Approximate values: calculated results with some random noise added.

The approximate r2SCAN value of the migration energy barrier along the [0 0 1] direction for Sn migration by the interstitial mechanism in SiO2 (P3221, α-quartz, charge +2) (remark: The lowest form's or the saddle's largest moves, in the smaller cell and then in HSE06, add up to over 0.8 Å, so HSE06's value is less sure) is about 0.45 eV.
Q: What is the approximate HSE06 migration energy (E_m) for three-dimensional transport for P migration by the vacancy mechanism in BAs (F-43m, zinc-blende, on As's site, paired with a vacancy of As, charge -1, unpaired electrons: 2) (remark: In r2SCAN the search met a form with two or more host atoms on other elements' sites, 4.1 eV under the path's top)? A: about 6.41 eV.
In the approximate r2SCAN description of interstitial Mo diffusion in zinc-blende BAs (F-43m, q=0) (remark: In r2SCAN the search met a form with two or more host atoms on other elements' sites, 2.7 eV under the path's top), the migration energy (E_m) for three-dimensional transport is about 3.2 eV.
Property: migration energy (E_m) for three-dimensional transport; system: interstitial Ti diffusion in Si (q=+1, unpaired electrons: 3); approximate HSE06 value: 1.94 eV.
For a system consisting of V(Ga)-mediated Be(Ga) diffusion in GaN (q=-4) (remark: The guest and the vacancy have formal charges of one sign, so they may repel, and be kept together only by the definition), the approximate r2SCAN E_m in the (0 0 1) plane is about 2.1 eV.
Using approximate HSE06, we find that the migration energy (E_m) for three-dimensional transport for La migration by the vacancy mechanism in In2O3 (Ia-3, bixbyite, on In's site, paired with a vacancy of In, charge -3) is about 2.40 eV.
The approximate HSE06 result for the E_m in the (0 0 1) plane of interstitial F diffusion in ZnO (q=-1) is about 0.4 eV.
